Values estimated by a neural network for real and hypothetical materials

Calculations on ZrNiAuTi intermetallic (P63mc, No. 186) with ML-HSE06 yield a predicted energy gap of 0.00 eV.

With ML-r2SCAN, we obtain for the Nb3Rh/CdSe (000-1) metal-semiconductor junction an interfacial energy per unit area (γ_int) of 0.44 J/m^2.

Calculations on Na2MgSiTe2O2 (C2, No. 5) with ML-r²SCANh yield a static dielectric constant of 8.5.

Calculations on melt-quenched amorphous Bi21.5Ta13.2O65.3 with ML-r²SCAN+rVV10 (remark: a learned potential made the glass) yield a mass density ρ_m of 8.44 g/cm3.

Calculations on Mo at the As position (Mo_As) in Ca3In2As4 (calcium indium arsenide) (Pnnm, No. 58) (in the growth regime where the defect forms most readily) with ML-r²SCAN with HSE06 band edges (remark: further charges may be stable) yield a defect formation enthalpy with the Fermi energy at midgap of 3.16 eV.

Calculations on Bi4CdO8 (bismuth cadmium oxide) (P-1, No. 2) with ML-r2SCAN yield an effective mass (holes) of 2.28 m_0.

Calculations on Cs2Zr7CI18 (R-3) with ML-r²SCAN+rVV10 yield an isotopically pure average lattice thermal conductivity at room temperature (r2SCAN, BTE) of 0.41 W/(m·K).

Calculations on Sr2Ag2USe5 (strontium silver uranium selenide) (C2/m, No. 12) with ML-r²SCAN+rVV10 yield a m_e* of 6.2 m_0.

With ML-r²SCAN+rVV10 with HSE06 band edges, we obtain for Amm2 KNbO3(010) on I4122 CdAs2(100), fit 2 a valence band offset ΔE_v (positive if lower in CdAs2) of -3.12 eV.

With ML-r2SCAN, we obtain for BiBaGeBO6 (Pca21, No. 29) a bulk modulus B of 80 GPa.

Calculations on Ti8C3P2N3 (Imm2, No. 44) with ML-r2SCAN yield an unscreened plasma frequency of 3.24 eV.

Calculations on a C-on-W antisite defect (C_W) in Hf6Zn3W5C6N12 (C2/m, No. 12) with ML-r²SCAN with HSE06 band edges (remark: further charges may be stable) yield a (0/1-) thermodynamic transition level above the valence band edge of 0.49 eV.

Calculations on the BeBCrO4(110) surface (P4122, No. 91) with ML-r2SCAN yield a valence band maximum below the vacuum level of 5.74 eV.

Calculations on palmierite-type Ba3P2O8 (0001)/monoclinic Co2Al9 (001) with ML-r²SCAN+rVV10 (remark: this method failed a lab check) yield a work per unit area to separate the interface into two free surfaces of 0.81 J/m^2.

Calculations on the (10-1) surface of CaLaGa3S7 (P21) (from the bulk band edges) with ML-HSE06 yield a valence band maximum below the vacuum level of 6.68 eV.

With ML-r2SCAN, we obtain for Ba6Li2AlMoRu2O18 (P-3m1, No. 164) a bulk modulus B of 104 GPa.

Calculations on (SnO2)0.596(ZnO)0.234(Bi2O3)0.099(Al2O3)0.07 glass with ML-r2SCAN (remark: a learned potential made the glass) yield a DC dielectric constant of 15.9.

Calculations on a monoclinic Al2Ge2O7 (100)/orthorhombic ZnGeN2 (010) stack with ML-r²SCAN+rVV10 with HSE06 band edges yield a valence band offset ΔE_v (positive if lower in ZnGeN2) of -1.47 eV.

Calculations on B on Si's site in SiS2 (P21/c) with ML-HSE06 (remark: further charges may be stable) yield a (0/1-) thermodynamic transition level above the valence band edge of 1.08 eV.

Calculations on Tm4As3PO16 (P1, No. 1) with ML-r2SCAN yield an optical dielectric constant of 3.36.

With ML-r²SCAN+rVV10 with HSE06 band edges, we obtain for N at the S position (N_S) in GeSeS (P21/c, No. 14) (remark: further charges may be stable) a (0/1-) thermodynamic transition level above the valence band edge of 0.96 eV.

Calculations on the interface of AlN0.375P0.375Sb0.25 with In0.6875Ga0.3125As, coherently strained to (110)-oriented InAs with ML-HSE06+SOC (remark: this method failed a lab check) yield a valence band offset ΔE_v (positive if lower in In0.6875Ga0.3125As) of -0.12 eV.

Calculations on amorphous Si28Hf28Nb25Al19 oxide with ML-r²SCAN+rVV10 (remark: a learned potential made the glass) yield a mass density ρ_m of 4.88 g/cm3.

Calculations on Ni9Ir2Ge (nickel iridium germanide) (P4/mmm, No. 123) with ML-HSE06 yield a predicted energy gap of 0.00 eV.

Calculations on La3MgTa8In2Sn (Pm-3m, No. 221) with ML-r2SCAN yield a predicted energy gap of 0.00 eV.

Calculations on La2Th2N3 (R-3m) with ML-optB86b-vdW yield a heat of formation of -1.40 eV atom⁻¹.

With ML-r²SCAN with HSE06 band edges, we obtain for HfPt3 on c-BN(110) (remark: this method failed a lab check) a Schottky barrier height for electrons of 2.94 eV.

With ML-HSE06+SOC, we obtain for the interface of Si0.09375Ge0.90625 with Si0.53125Ge0.46875, coherently strained to (110)-oriented Si0.75Ge0.25 (remark: this method failed a lab check) a valence band offset ΔE_v (positive if lower in Si0.53125Ge0.46875) of 0.48 eV.

Calculations on AlAs0.5P0.3125Sb0.1875/Zn0.875Mg0.125S0.125Se0.875 on InP(001) with ML-HSE06+SOC (remark: this method failed a lab check) yield a valence band offset ΔE_v (positive if lower in Zn0.875Mg0.125S0.125Se0.875) of 0.76 eV.

With ML-r²SCAN+rVV10, we obtain for a neutral Sn vacancy in EuSnFe (P4/nmm) (Sn-rich) a defect formation energy of 2.42 eV.

With ML-r2SCAN, we obtain for CaSe2 (C2/c) a G of 20.7 GPa.

With ML-r2SCAN, we obtain for Cs2Li14Pb3O14 (Immm) a G of 45.3 GPa.